Estimates for ideal, clean interfaces

crystal, functional, work of interfacial separation [J m⁻²]
orthorhombic CsS(011) covered by tetragonal LuVO4(100), ML-predicted r2SCAN+rVV10, 0.4